Surrogate-model predictions

Formula	Method	Remark	Result
film of Cd(0001) on anti-CdI2-structured Nb<sub>2</sub>C(01−12)	ML-r²SCAN+rVV10	this method has passed no lab check, and failed one on pairs that react	interface separation energy 2.44 J m-2
Co<sub>2</sub>FeGa(111)/tetragonal YSi<sub>2</sub>(001) interface	ML-r²SCAN+rVV10	-	work of separation per unit area 4.65 J m-2
AgI(110)/ZnSe<sub>2</sub>(100) interface	ML-r²SCAN+rVV10	-	work of separation per unit area 0.37 J m-2
LaOS(110)/CdCN<sub>2</sub>(11-20) interface	ML-r²SCAN+rVV10	-	work of separation per unit area 0.8 J m-2
Nb<sub>3</sub>Au(100)/TbMg(110) interface	ML-r²SCAN+rVV10	-	work of separation per unit area 2.77 J m-2
Pm-3m LuPd(111) on Pm-3m SrMg(100)	ML-r²SCAN+rVV10	-	work of separation per unit area 2.37 J m-2
AuZn(111)/TiO(20-1) interface	ML-r²SCAN+rVV10	-	work of separation per unit area 2.36 J m-2
TaB<sub>2</sub>(10-12)/PbSe(111) interface	ML-r²SCAN+rVV10	this method failed a lab check: work of separation	work of separation per unit area 1.89 J m-2